Surrogate-model predictions

Crystal & Functional & Remark & Work of separation [J/m²] \\
\hline
InSe (0001) (P$\bar{6}$m2) grown on RbI (110) & ML-predicted r2SCAN+rVV10 & - & 0.18 \\
PdCoO$_{2}$ (01$\bar{1}$5) grown on AlInP$_{2}$ (100) [zincblende (110)] & ML-predicted r2SCAN+rVV10 & this method failed a lab check: work of separation & 1.94 \\
ZrN (100) grown on NdPdBi (100) & ML-predicted r2SCAN+rVV10 & this method failed a lab check: work of separation & 1.37 \\
Ga (010) coating on anti-CdI2-type Nb$_{2}$C (0001) & ML-predicted r2SCAN+rVV10 & this method has passed no lab check, and failed one on pairs that react & 3.81 \\
Ti$_{8}$C$_{5}$ (0001) grown on α-W (100) & ML-predicted r2SCAN+rVV10 & - & 5.4 \\
Ta$_{2}$N (11$\bar{2}$$\bar{1}$) grown on OsAs$_{2}$ (010) & ML-predicted r2SCAN+rVV10 & this method failed a lab check: work of separation & 3.29 \\
P63/mmc Nb4AlC3(0001) on Fd-3m LaRh2(110) & ML-predicted r2SCAN+rVV10 & - & 4.12 \\
Sr (001) coating on TaN-ended TaN (11$\bar{2}$1) (ε-TaN type) & ML-predicted r2SCAN+rVV10 & this method has passed no lab check, and failed one on pairs that react & 1.87 \\
Ti$_{8}$C$_{5}$ (01$\bar{1}$2) grown on FeAl$_{3}$Si$_{2}$ (001) & ML-predicted r2SCAN+rVV10 & - & 3.63 \\
Nb$_{3}$Te (110) grown on Cu$_{6}$Sn$_{5}$ (001) & ML-predicted r2SCAN+rVV10 & - & 3.86 \\
Ga (111) grown on MgAu (100) & ML-predicted r2SCAN+rVV10 & - & 1.82 \\
TaAs (001) grown on Co$_{2}$AlSi$_{2}$ (0001) & ML-predicted r2SCAN+rVV10 & - & 4.75 \\
P4/mmm NbRu(110) on I-42d CaGeN2(001) & ML-predicted r2SCAN+rVV10 & this method failed a lab check: work of separation & 3.34 \\
Fm-3m PtIn2(111) on P-4m2 AlInP2(100) [zincblende (110)] & ML-predicted r2SCAN+rVV10 & this method failed a lab check: work of separation & 1.07 \\
Ti$_{5}$Si$_{3}$ (10$\bar{1}$0) grown on LuIr$_{2}$ (100) & ML-predicted r2SCAN+rVV10 & - & 4.47 \\
ZrTe$_{2}$ (0001) grown on NbAu$_{2}$ (11$\bar{2}$0) & ML-predicted r2SCAN+rVV10 & - & 1.18 \\